ML-r2SCAN predicts that monoclinic Sn₂PdZn₂O₈ (#12) has an electron band mass of 0.92 mₑ.
ML-r²SCAN+rVV10 gives monoclinic CeCsBS₄ (#11) an electron band mass of 24.2 mₑ.
ML-r²SCAN+U+rVV10 gives rhombohedral MgIn₃Na₃Cl₈ (#166) an electron band mass of 0.60 mₑ.
ML-r2SCAN predicts that orthorhombic Zn₃Be₃Zr₆Mg₂Si₅N₂₀ (#63) has an electron band mass of 0.70 mₑ.
ML-r²SCAN+U gives Li8NiO6 (P63cm) an electron band mass of 9.5 mₑ.
ML-r²SCAN+rVV10 gives Na3BaSr2Sb2P (Amm2) an electron band mass of 0.38 mₑ.
ML-r²SCAN+rVV10 predicts that rhombohedral CaTl₃Rb₃Cl₈ (#166) has an electron band mass of 0.70 mₑ.
ML-r2SCAN predicts that Cs2OsO2F4 (I4/mmm) has an electron band mass of 9.3 mₑ.
ML-r²SCAN+rVV10 gives monoclinic AlGaTe₅ (#8) an electron band mass of 0.34 mₑ.
ML-r2SCAN predicts that triclinic WCaON₂ (#1) has an electron band mass of 0.69 mₑ.
ML-r²SCAN+rVV10 gives orthorhombic ZnRb₂I₂Cl₂ (#64) an electron band mass of 0.45 mₑ.
ML-r2SCAN gives monoclinic Mo₂ZrO₈ (#12) an electron band mass of 1.03 mₑ.
ML-r2SCAN gives monoclinic CrNaN₂ (#14) an electron band mass of 2.08 mₑ.
ML-r²SCAN+U predicts that BaLa2CoO5 (Pnma) has an electron band mass of 2.45 mₑ.
ML-r²SCAN+rVV10 gives rhombohedral CaBaPo₂ (#166) an electron band mass of 0.37 mₑ.
ML-r²SCAN+rVV10 predicts that triclinic ZrO₇N₂ (#2) has an electron band mass of 4.5 mₑ.
ML-r²SCAN+rVV10 predicts that monoclinic Ag₃Ba₂₄As₅P₁₀ (#9) has an electron band mass of 1.77 mₑ.
ML-r2SCAN predicts that rhombohedral TlCs₂B₃F₁₂ (#166) has an electron band mass of 1.90 mₑ.
ML-r²SCAN+U+rVV10 gives monoclinic FeCdCl₂F₂ (#12) an electron band mass of 0.46 mₑ.
ML-r²SCAN+rVV10 predicts that trigonal InSrCsBr₆ (#149) has an electron band mass of 0.88 mₑ.
ML-r²SCAN+rVV10 predicts that tetragonal Sr₈P₅Cl (#82) has an electron band mass of 0.55 mₑ.
ML-r2SCAN predicts that monoclinic Cu₂AsO₄I (#11) has an electron band mass of 6.6 mₑ.
ML-r²SCAN+rVV10 predicts that triclinic Hg₂CdTe₆As₄Se₃ (#2) has an electron band mass of 0.32 mₑ.
ML-r2SCAN gives monoclinic BeEuRbF₆ (#11) an electron band mass of 37 mₑ.
ML-r²SCAN+rVV10 predicts that trigonal PrCs₃Sb₂O₆ (#164) has an electron band mass of 1.02 mₑ.
ML-r2SCAN gives SrThCN4 (C2/c) an electron band mass of 1.15 mₑ.
ML-r²SCAN+rVV10 predicts that triclinic C₃H₁₁N₆O₃PS₂ (#2) has an electron band mass of 5.8 mₑ.
ML-r2SCAN predicts that orthorhombic Pb₃TlLa₉O₁₈ (#62) has an electron band mass of 1.20 mₑ.
ML-r2SCAN predicts that trigonal Y₂Ge₃O₁₀ (#150) has an electron band mass of 2.31 mₑ.
ML-r2SCAN predicts that orthorhombic AlTlSiS₄ (#62) has an electron band mass of 0.88 mₑ.
ML-r2SCAN gives rhombohedral Os₂Hf₂Y₂Sr₃O₁₃ (#166) an electron band mass of 2.8 mₑ.
ML-r²SCAN+rVV10 predicts that rhombohedral SnP₂Se₃S₃ (#160) has an electron band mass of 0.33 mₑ.